Output of a DFT surrogate for materials that may not exist (not simulated directly).

| crystal | symmetry | method | volume [Å³ per atom] |
|---|---|---|---|
| Sc2Ta9Zn2S7 | R3m | ML-r2SCAN meta-GGA | 17.5 |
| Hg2TeO | I-42d | ML-HSE06 hybrid DFT | 26.1 |